Output of a DFT surrogate for materials that may not exist.

ML-r2SCAN+D4 run on hydrogen chloride [Pnma, #62], (121) facet finished: γ_surf = 0.08 J m-2
ML-r²SCAN run on Ti₂V₉Si₄B₂ [Pm, #6] finished: bulk modulus B0 = 205 GPa
ML-r2SCAN+rVV10 with HSE06 band edges run on MgBe₂N₂(0001)/AgInS₂(101) junction, lattice match 2 finished: valence-band edge of MgBe₂N₂ above that of AgInS₂ = -0.07 eV
ML-r²SCAN run on PrCoBi₄ [Pmma, #51] (remark: 4f levels left out) finished: predicted band gap = 0.00 eV